Estimates for ideal, clean interfaces

compound  method  remark  result
orthorhombic YF3(101)/trigonal MgBr2(0001)  ML-r2SCAN+rVV10  -  work of separation per unit area 0.2 J m⁻²
bct In(110)/monoclinic ZrTe3(001)  ML-r2SCAN+rVV10  -  work of separation per unit area 0.6 J m⁻²
tetragonal ZrSiSe(001)/cubic LaNi2(110)  ML-r2SCAN+rVV10  -  work of separation per unit area 1.4 J m⁻²
Fm-3m RbI(100) on Fm-3m BaS(100)  ML-r2SCAN+rVV10  -  work of separation per unit area 0.2 J m⁻²
Cr(110) in contact with OsO2(110)  ML-r2SCAN+rVV10  this method has passed no lab check, and failed one on pairs that react  interface separation energy 4 J m⁻²
hexagonal AlB2(0001)/cubic Ir(111)  ML-r2SCAN+rVV10  -  work of separation per unit area 5.4 J m⁻²
monoclinic Nb2Se(001)/cubic FeCo(110)  ML-r2SCAN+rVV10  -  work of separation per unit area 2.4 J m⁻²
FeSi-type PdGa(100)/cubic ZrN(100)  ML-r2SCAN+rVV10  -  work of separation per unit area 2 J m⁻²
Cmcm Ta3N5(110) on R-3 ZnSnF6(01-12)  ML-r2SCAN+rVV10  -  work of separation per unit area 0.9 J m⁻²
body-centered cubic K(100)/tetragonal Ba2Nb5O9(001)  ML-r2SCAN+rVV10  -  work of separation per unit area 1 J m⁻²
CuPd(110) in contact with Mo-terminated Mo3Si(001)  ML-r2SCAN+rVV10  this method has passed no lab check, and failed one on pairs that react  interface separation energy 3.7 J m⁻²
cubic La(111)/cubic Rb2S(111)  ML-r2SCAN+rVV10  this method failed a lab check: work of separation  work of separation per unit area 0.4 J m⁻²